Properties predicted by machine learning for real and hypothetical materials:

With ML-DFT-r2SCAN, we obtain for Ti3NbRh2 (space group P4/mmm) a G-modulus of 51 GPa.

With ML-r²SCAN+rVV10 with HSE06 band edges, we obtain for the ZrSiO4(100)/Ga2AsP(100) [zincblende (110)] heterojunction a valence band offset E_v(ZrSiO4) − E_v(Ga2AsP) of -3.9 eV.

Calculations on Sr2BiCoO5 (space group Cmc2_1) with ML-DFT-HSE06 yield a predicted electronic band gap of 2.6 eV.

Calculations on Co2Ru3O8 (space group P21/c) with ML-DFT-HSE06 yield a formation enthalpy of -1.1 eV per atom.

Calculations on Sr4Al4C5 (space group Fm-3m) with ML-HSE06 with spin-orbit coupling where it matters, averaged at 300 K, over all directions yield a direction-averaged hole mass from HSE06 of 1.0 mₑ.

Calculations on melt-quenched amorphous Nb12.5Te10.9Ti7.8O68.8 with ML-r²SCAN+rVV10 (remark: a learned potential made the glass) yield an E of 68 GPa.

Calculations on a stack of two SnI4O12 monolayers with ML-r²SCAN+rVV10 (remark: this method failed a lab check) yield an interfacial work of separation of 0.73 J/m2.

With ML-r²SCAN+rVV10, we obtain for melt-quenched amorphous Te23Si5.7Ge4.7O66.7 (remark: a learned potential made the glass) a material density of 5.0 g/cc.

With ML-DFT-PBEsol, we obtain for the (001) surface of Be4PaN4 (space group I4_1/amd) a WF of 2.8 eV.

Calculations on Pt3Sn(111) on Al2O3(100) (β-gallia structure) with ML-r²SCAN+rVV10 with HSE06 band edges yield an n-type Schottky barrier of 3.4 eV.

Calculations on Bi(0001) on Li3PO4(110) (lithiophosphate structure) with ML-r²SCAN+rVV10 (remark: this method failed a lab check) yield an ideal work of separation (W_sep) of 0.2 J/m2.

With ML-DFT-HSE06, we obtain for Nb5Tl2Te2 (space group P4/nmm) a predicted electronic band gap of 0.0 eV.

Calculations on Rb8SrCeCd3O10 (space group C2/m) with ML-DFT-r2SCAN yield an electron effective mass m* of 4 mₑ.

Calculations on melt-quenched amorphous Si0.632N0.368:H (32 at.% H, density 2.712 g/cm³) with ML-r²SCAN+rVV10 (remark: a learned potential made the glass) yield an energy of formation ΔE_f of -0.3 eV per atom.

Calculations on amorphous Ge6Si6S88 with ML-r²SCAN with HSE06's shift (remark: a learned potential made the glass; this method failed a lab check) yield a predicted Tauc gap of 2.5 eV.

Calculations on Ca7La7Hg3Pd14Pt (space group Amm2) with ML-DFT-r2SCAN yield a G-modulus of 24 GPa.